Estimates for ideal, clean interfaces

formula	method	remark	W_sep [J/m²]
Ni(001) on Li-ended LiAlO2(101) (γ-LiAlO2 structure)	estimated r²SCAN+rVV10	this method failed a lab check: a work of adhesion's change between two substrates	1
LaMg3(110)/TaIr3(110)	estimated r²SCAN+rVV10	-	4
AlB2-type YSi2(11-20)/tetragonal ZrO2(101)	estimated r²SCAN+rVV10	this method failed a lab check: work of separation	0.9
AgAlSe2(101)/AgInS2(101)	estimated r²SCAN+rVV10	-	0.9
Cr5B3(112)/TaC(100)	estimated r²SCAN+rVV10	-	3.7
Ti5Te4(110)/SrMg2Sb2(10-11)	estimated r²SCAN+rVV10	this method failed a lab check: work of separation	0.5
LaZn5(10-10)/ScRh3(100)	estimated r²SCAN+rVV10	-	4.2
P-6m2 NbN(10-10) on Cmcm Pd3S(001)	estimated r²SCAN+rVV10	-	1.9